Estimates from a network trained on simulations for possibly hypothetical materials (not first-principles results).

- ReNiRuW (space group P-6m2, no. 187), (20-23)-oriented surface: ML-r2SCAN surface energy per unit area 3.20 J m⁻²